Task: estimate the ML-r2SCAN+rVV10 result for amorphous S42Zn42Zr9Sn7 oxide (remark: a learned potential made the glass).
Answer: mass density 4.2 g cm⁻³